Learned estimates of DFT results for real and hypothetical materials (not first-principles results)

Tl2HfO3 (Cmcm)
functional: ML-r2SCAN+rVV10
formation enthalpy: -2.17 eV per atom